Estimates for ideal, clean interfaces

TiB(001)/cubic HfO2(110) interface
functional: ML-predicted r²SCAN+rVV10
remark: this method failed a lab check: work of separation
work of separation: 2.5 J/m²

Zr(0001)/CrB4(100) interface
functional: ML-predicted r²SCAN+rVV10
work of separation: 5.66 J/m²

CuInSe2(110)/TiCoSb(110) interface
functional: ML-predicted r²SCAN+rVV10
work of separation: 2.03 J/m²

CuS(0001)/Al2TiO5(011) interface
functional: ML-predicted r²SCAN+rVV10
remark: this method failed a lab check: work of separation
work of separation: 0.56 J/m²

CoSi(001) covered by Al3Sc(111)
functional: ML-predicted r²SCAN+rVV10
remark: this method has passed no lab check, and failed one on pairs that react
work of separation: 3.01 J/m²

Nb3Te4(10-10)/Ta6S(100) interface
functional: ML-predicted r²SCAN+rVV10
work of separation: 1.91 J/m²

P-6m2 ZrTe(10-10) on P4mm PbTiO3(210)
functional: ML-predicted r²SCAN+rVV10
remark: this method failed a lab check: work of separation
work of separation: 0.64 J/m²

LaOBr(001)/NiO(100) interface
functional: ML-predicted r²SCAN+rVV10
work of separation: 0.48 J/m²